Predictions of a model fitted to DFT for known or invented materials (not calculations)

Formula  Symmetry  Case  Method  Remark  Result
Na2CaO2  I-42d  O vacancy  ML-DFT-HSE06  further charges may be stable  transition level above valence band (+1/0) 3.17 eV
NbNiAl2  P4/mmm  -  ML-DFT-r2SCAN  -  estimated band gap 0.00 eV
amorphous (MgO)0.603(SiO2)0.296(Al2O3)0.058(TiO2)0.042  -  -  an ML model of a learned potential  -  density 2.81 g/cm³
RhSn on ZnO(0001)  -  -  ML-DFT-r2SCAN  -  interface energy 1.30 J/m²
Li26AgBi9  P31m  -  ML-r2SCAN+rVV10  -  estimated band gap 0.56 eV
Pm-3m PbTiO3(100) on P-3m1 CaMg2Sb2(0001)  -  -  ML-r2SCAN+rVV10 with HSE06 band edges  -  valence offset (film less substrate) -2.71 eV
Cs3AcV3AsO12  P-3m1  (10-12) surface, from the bulk band edges  ML-DFT-r2SCAN  -  ionization potential 5.98 eV
GaAs/In0.4375Al0.3125Ga0.25As interface, (001) orientation, at the in-plane lattice constant of GaAs  -  -  ML-HSE06 with spin–orbit coupling  this method failed a lab check  electron barrier from the first layer into the second -0.06 eV